Machine-learning estimates, not calculations

estimated HSE06 hybrid DFT gives a nearest-neighbor Al_Si–N_Si pair in 4H-SiC (space group P6_3mc) a binding energy (positive if they attract) (Al_Si(-1) + N_Si(0) → Al_Si–N_Si(-1)) of 0.28 eV.

ML-predicted HSE06 hybrid DFT gives a nearest-neighbor F_N–S_N pair in α-GaN a binding energy (positive if they attract) (between neutral defects) of 0.69 eV.

ML-predicted HSE06 hybrid DFT gives a nearest-neighbor N_O–Y_Al pair in θ-Al2O3 (space group C2/m) a binding energy (positive if they attract) (N_O(+3) + Y_Al(0) → N_O–Y_Al(+3)) of 0.39 eV.

ML-HSE06 hybrid DFT predicts that a nearest-neighbor Fe_Hf–Na_Hf pair in monoclinic HfO2 (space group P2_1/c) (remark: shallow levels aren't counted) has a transition level above valence band (-1/-2) of 1.31 eV.

ML-predicted HSE06 hybrid DFT predicts that a nearest-neighbor N_Si–Fe_i pair in c-Si has a binding energy (positive if they attract) (Fermi level at the conduction band's bottom) of 1.14 eV.

surrogate r2SCAN meta-GGA predicts that migration of the vanadium interstitial in ZrO2 (space group P2_1/c) (monoclinic, 5+ charge state) has a migration barrier of 2.01 eV.

surrogate HSE06 hybrid DFT predicts that a nearest-neighbor Se_O–Co_i pair in beta-Ga2O3 (space group C2/m) has a binding energy (positive if they attract) (Se_O(+4) + Co_i(+2) → Se_O–Co_i(+6)) of -1.94 eV.

estimated HSE06 hybrid DFT gives a nearest-neighbor Si_N–K_i pair in wurtzite AlN a binding energy (positive if they attract) (Si_N(+1) + K_i(+1) → Si_N–K_i(+2)) of -0.03 eV.

estimated HSE06 hybrid DFT predicts that a nearest-neighbor B_Ga–V_As pair in CuAu-type In0.5Ga0.5As (long-range-ordered alloy) has a binding energy (positive if they attract) (B_Ga(0) + v_As(+1) → B_Ga–v_As(+1)) of -0.12 eV.

ML-estimated r2SCAN meta-GGA predicts that migration of the Ru interstitial in BeO (space group P6_3mc) (wurtzite, 3+ charge state) has a migration barrier of 2.48 eV.

estimated r2SCAN meta-GGA gives migration of the Zr interstitial in LaAlO3 (space group R-3c) (rhombohedral, 4+ charge state) a migration barrier of 3.18 eV.